Machine-learning estimates, not calculations

cubic YbHg(100) on a hexagonal Ru(0001) substrate
functional: estimated r2SCAN+rVV10
ideal work of separation: 3.01 J/m2

orthorhombic Nb3B4(001) on a rhombohedral Bi4Se3(0001) substrate
functional: estimated r2SCAN+rVV10
ideal work of separation: 2.52 J/m2

hexagonal WN(0001) on a tetragonal TiGa3(112) substrate
functional: estimated r2SCAN+rVV10
ideal work of separation: 4.46 J/m2

Zn(0001) on BN(110) (zinc blende structure)
functional: estimated r2SCAN+rVV10
remark: this method failed its lab check
ideal work of separation: 0.62 J/m2

I-42m Ag2BaGeS4(001) on R-3m CuGaO2(01-12)
functional: estimated r2SCAN+rVV10
ideal work of separation: 0.56 J/m2

orthorhombic VB(010) on a hexagonal MgB2(10-10) substrate
functional: estimated r2SCAN+rVV10
ideal work of separation: 7.48 J/m2

hexagonal NbSi2(0001) on a hexagonal LaZn5(10-10) substrate
functional: estimated r2SCAN+rVV10
ideal work of separation: 2.93 J/m2

orthorhombic BaI2(001) on an orthorhombic OsAs2(010) substrate
functional: estimated r2SCAN+rVV10
ideal work of separation: 0.52 J/m2

cubic Sc3InN(100) on a rhombohedral Bi2Te2S(0001) substrate
functional: estimated r2SCAN+rVV10
remark: this method failed a lab check: work of separation
ideal work of separation: 1.76 J/m2

rhombohedral Ti2O3(11-20) on a TiO2(100) [P4_2/mnm] substrate
functional: estimated r2SCAN+rVV10
remark: this method failed a lab check: work of separation
ideal work of separation: 3.05 J/m2

tetragonal TaO2(100) on a rhombohedral CaCO3(10-11) substrate
functional: estimated r2SCAN+rVV10
remark: this method failed a lab check: work of separation
ideal work of separation: 0.87 J/m2

tetragonal NbP(101) on a triclinic In4Sn3O12(100) substrate
functional: estimated r2SCAN+rVV10
remark: this method failed a lab check: work of separation
ideal work of separation: 2.07 J/m2